Estimates for ideal, clean interfaces

surrogate r2SCAN+rVV10 run on Pd3B (110)/Ni3Se2 (10-11) finished: work per unit area to separate the interface into two free surfaces = 1.86 J/m2
surrogate r2SCAN+rVV10 run on P42/mnm RuO2(110) on Fm-3m BaO(100) (remark: this method failed a lab check: work of separation) finished: work per unit area to separate the interface into two free surfaces = 0.96 J/m2
surrogate r2SCAN+rVV10 run on Ti3O (10-10)/CdP2 (010) (remark: this method failed a lab check: work of separation) finished: work per unit area to separate the interface into two free surfaces = 2.73 J/m2
surrogate r2SCAN+rVV10 run on Im-3m Ra(100) on P41212 SiO2(001) (remark: this method failed a lab check: work of separation) finished: work per unit area to separate the interface into two free surfaces = 2.99 J/m2
surrogate r2SCAN+rVV10 run on ZrRu (100)/PbTe (100) (remark: this method failed a lab check: work of separation) finished: work per unit area to separate the interface into two free surfaces = 2.62 J/m2
surrogate r2SCAN+rVV10 run on YB2 (10-11)/Ca (110) finished: work per unit area to separate the interface into two free surfaces = 1.72 J/m2
surrogate r2SCAN+rVV10 run on PdTe2 (0001)/InSiTe3 (0001) (remark: this method failed a lab check: work of separation) finished: work per unit area to separate the interface into two free surfaces = 0.45 J/m2
surrogate r2SCAN+rVV10 run on Pnnm CrB4(001) on Fm-3m Pb(100) finished: work per unit area to separate the interface into two free surfaces = 1.86 J/m2
surrogate r2SCAN+rVV10 run on Ga2Se3 (010)/Sr2NI (10-11) finished: work per unit area to separate the interface into two free surfaces = 0.64 J/m2
surrogate r2SCAN+rVV10 run on P42/mnm IrO2(101) on P-31m Ta2N(11-2-1) finished: work per unit area to separate the interface into two free surfaces = 4.87 J/m2
surrogate r2SCAN+rVV10 run on P4/mmm FeNi(001) on Im-3m Fe(100) finished: work per unit area to separate the interface into two free surfaces = 5.05 J/m2
surrogate r2SCAN+rVV10 run on Pm-3m K3OI(100) on Fm-3m RbBr(100) finished: work per unit area to separate the interface into two free surfaces = 0.33 J/m2
surrogate r2SCAN+rVV10 run on Pb(111) on PdCoO2(01−12) (delafossite structure) (remark: this method has passed no lab check, and failed one on pairs that react) finished: reversible work per unit area to separate the interface into two free surfaces = 1.24 J/m2
surrogate r2SCAN+rVV10 run on Bi2OS2 (001)/Sb2S3 (101) finished: work per unit area to separate the interface into two free surfaces = 0.28 J/m2
surrogate r2SCAN+rVV10 run on Pnma PdSi(011) on I4/mmm SrGa4(103) finished: work per unit area to separate the interface into two free surfaces = 1.9 J/m2
surrogate r2SCAN+rVV10 run on Pt3Si (11-1)/BiTaO4 (010) (remark: this method failed a lab check: work of separation) finished: work per unit area to separate the interface into two free surfaces = 1.14 J/m2
surrogate r2SCAN+rVV10 run on Mg3NF3 (100)/BaMg2Bi2 (0001) finished: work per unit area to separate the interface into two free surfaces = 0.83 J/m2
surrogate r2SCAN+rVV10 run on ZnTe (110)/SrBiO3 (010) finished: work per unit area to separate the interface into two free surfaces = 1.11 J/m2
surrogate r2SCAN+rVV10 run on Pnma IrGe(001) on Pm-3m YPt3(100) finished: work per unit area to separate the interface into two free surfaces = 3.4 J/m2
surrogate r2SCAN+rVV10 run on ZrTe (10-11)/VNi3 (001) finished: work per unit area to separate the interface into two free surfaces = 3.32 J/m2
surrogate r2SCAN+rVV10 run on Pt2Si (101)/trigonal La2O3 (01-11) (remark: this method failed a lab check: work of separation) finished: work per unit area to separate the interface into two free surfaces = 1.1 J/m2
surrogate r2SCAN+rVV10 run on ScAlO3 (100)/RbAu (110) finished: work per unit area to separate the interface into two free surfaces = 0.89 J/m2
surrogate r2SCAN+rVV10 run on Mo2GaC (0001)/Rh2P (100) finished: work per unit area to separate the interface into two free surfaces = 5.51 J/m2
surrogate r2SCAN+rVV10 run on HoTl (111)/YSb (100) finished: work per unit area to separate the interface into two free surfaces = 1.3 J/m2
surrogate r2SCAN+rVV10 run on In (001)/Hf2Ge (211) finished: work per unit area to separate the interface into two free surfaces = 2.17 J/m2
surrogate r2SCAN+rVV10 run on HgIn (01-12)/Rb2Se (111) (remark: this method failed a lab check: work of separation) finished: work per unit area to separate the interface into two free surfaces = 0.5 J/m2
surrogate r2SCAN+rVV10 run on I4/mcm Hf2Si(101) on I4/mmm TiAl3(112) finished: work per unit area to separate the interface into two free surfaces = 3.1 J/m2
surrogate r2SCAN+rVV10 run on R-3m NaHoS2(10-14) on Fm-3m KCl(100) finished: work per unit area to separate the interface into two free surfaces = 0.35 J/m2
surrogate r2SCAN+rVV10 run on NiS (10-11)/BeTe (110) (remark: this method failed a lab check: work of separation) finished: work per unit area to separate the interface into two free surfaces = 0.59 J/m2
surrogate r2SCAN+rVV10 run on YSe (100)/RbHoSe2 (11-20) (remark: this method failed a lab check: work of separation) finished: work per unit area to separate the interface into two free surfaces = 0.77 J/m2
surrogate r2SCAN+rVV10 run on Tc (10-11)/Al2Ge2O7 (11-1) (remark: this method failed a lab check: work of separation) finished: work per unit area to separate the interface into two free surfaces = 1.2 J/m2
surrogate r2SCAN+rVV10 run on Hf3AlN (001)/KAgO (101) (remark: this method failed a lab check: work of separation) finished: work per unit area to separate the interface into two free surfaces = 1.9 J/m2